Rough figures, taken from calculations and perturbed at random.

Going by approximate r2SCAN, the grain boundary segregation energy per defect for a Σ19(331) grain boundary in Cu with B in hole 1 and H in hole 2 should be about -0.04 eV.
When B migration by the vacancy mechanism in GaSb (F-43m, zinc-blende, on Ga's site, paired with a vacancy of Ga, charge -3) is treated with approximate r2SCAN, the migration barrier in all three dimensions is 2.70 eV.
Note that the approximate HSE06 (VASP, unrelaxed) energy change on segregation from the bulk for P-doped a-Ti$_{0.50}$Si$_{0.50}$/Si contact sample 7 (dopant on Si site 3, layer 1, coordination: 4 Ti + 2 Si) is -1.30 eV.
In this work, the metastable E$_c$ − ε(+2/+1) for the Ga$_\text{Cd}$–In$_\text{Cd}$ complex in zincblende CdTe at the approximate HSE06 level is about -0.17 eV.
For a tetragonal Cu$_2$ZnGeTe$_4$(001)/tetragonal LaCuOSe(100) junction, the VBM of Cu$_2$ZnGeTe$_4$ relative to LaCuOSe at the approximate r2SCAN+rVV10 with HSE06 band edges level of theory is 0.0 eV.
Approximate HSE06 binding energy of the complex (positive means attraction) for neutral defects for the Ti$_\text{Mo}$–H$_\text{i}$ complex in 2H-MoS$_2$ (P6$_3$/mmc): about 1.9 eV.
Within approximate r2SCAN, the ε(0/-1) − E$_v$ for a H$_\text{i}$ center in cubic diamond (C) comes to about 3.15 eV.
For the migration barrier in all three dimensions of vacancy-assisted diffusion of substitutional selenium on arsenic sites in zincblende AlAs (2- charge state), approximate r2SCAN yields about 2.83 eV.
The ε(-1/-3) − E$_v$ for the N$_\text{O}$–Ta$_\text{Hf}$ complex in ferroelectric orthorhombic HfO$_2$ (remark: some electrons of N_O–Ta_Hf(-3) may be the host's own), according to approximate HSE06, is 5.45 eV.
At the approximate PBE0 level, the ε(+3/+1) − E$_v$ for Ge on Ga's site next to a vacancy of O in β-Ga2O3 (C2/m) (remark: Ge_Ga–v_O(+3) has rearranged away from the named sites) is 2.97 eV.
As for a film of ZrRh$_3$ on SiGe(100) (remark: this method failed its lab check), the p-type SBH with approximate r2SCAN with HSE06 band edges comes out at about 0.3 eV.
Property: partitioning energy (bulk Ge minus bulk Si); system: Cu as an interstitial at the interface of Ge on Si(001) (1.69×10¹⁴ per cm²) (remark: another sort of site lies lower); approximate HSE06 value: about 0.38 eV.
The approximate r2SCAN+rVV10 with HSE06 band edges data give the CBM of SnS relative to CdPSe$_3$ for monolayer SnS stacked on monolayer CdPSe$_3$ as about 1.1 eV.
The approximate r2SCAN number for the energy on the Ga site in the eighth atomic layer of In$_{0.5}$Ga$_{0.5}$As relative to the main interface site of substitutional Zn on the Al, Ga or In site at the In$_{0.5}$Al$_{0.5}$As/In$_{0.5}$Ga$_{0.5}$As(001) heterointerface (2D concentration of 1.44×10¹⁴ atoms per cm²) is about -0.1 eV.
Using approximate r2SCAN, we find that the lowest energy found at a separation of 4.3 Å relative to the nearest-neighbor pair (charge state 0) for C on O's site next to a vacancy of O in monoclinic ZrO2 (P21/c) is about 0.57 eV.
Approximate r2SCAN energy of segregation to the interface from within GaAs for Mg substituting for Al or Ga at the AlAs/GaAs(001) interface (2D concentration of 0.78×10¹⁴ atoms per cm²): about 0.01 eV.
In the case of diffusion of interstitial zinc in bulk 2H-MoS$_2$ (neutral charge state), the migration barrier in the (0 0 1) plane from approximate r2SCAN is 0.4 eV.
